# Approximate values from a learned model for possibly hypothetical materials

Formula	Space group	System	Method	κ_L (isotopically pure) [W m-1 K-1]
monoclinic K2YGaTe5	C2/c	for T = 300 K	ML-r²SCAN+rVV10	0.53
monoclinic CaCeCu2O4	C2/m	for T = 300 K	ML-r²SCAN+U	10.9